Predictions of a model fitted to DFT for possibly hypothetical materials (not first-principles results):

| Formula | Method | Remark | Work of separation [J/m²] |
|---|---|---|---|
| bilayer YSe3 | ML-r2SCAN+rVV10 | this method failed a lab check | 0.372 |